As2MgHgN2 [P-4m2] by ML-r2SCAN+rVV10 -> predicted smallest direct gap 0.8 eV
ordered Ba0.75Sr0.25CaHgSb2 [Cmc2_1] by ML-r2SCAN+rVV10 -> predicted smallest direct gap 0.4 eV
ordered Ba0.5Ca0.5N2 [P-1] by ML-LAK -> predicted smallest direct gap 0.7 eV
CsLuLa4Zr2N8 [R-3m] by ML-r²SCAN -> predicted smallest direct gap 0.7 eV
Ba2LuRhO5 [Cmc2_1] by ML-r²SCAN -> predicted smallest direct gap 1.1 eV
C20H26P4O6 [P-1] by ML-HSE06 -> predicted smallest direct gap 4.9 eV
K2NpSnO6 [Fm-3m] by ML-r2SCAN+U -> predicted smallest direct gap 2.2 eV
BaSr2Gd2O6 [I4/mmm] by ML-r²SCAN -> predicted smallest direct gap 3.0 eV
KPbSbO4 [Pnma] by ML-r²SCAN -> predicted smallest direct gap 3.4 eV
Li4Mo2AsRhO12 [Cmc2_1] by ML-r2SCAN+U -> predicted smallest direct gap 2.1 eV
RbNaZrO3 [Ibam] by ML-r²SCAN -> predicted smallest direct gap 4.6 eV
CsScGeI6 [P312] by ML-HSE06 -> predicted smallest direct gap 3.2 eV
LuRb(CO3)2 [C2/c] by ML-HSE06 -> predicted smallest direct gap 6.5 eV
Ag2BeO4 [Pnma] by ML-HSE06 -> predicted smallest direct gap 1.6 eV
RbFe(CO3)2 [R-3] by ML-HSE06 -> predicted smallest direct gap 3.6 eV
NaCa5Al2ReN8 [P1] by ML-HSE06 -> predicted smallest direct gap 2.8 eV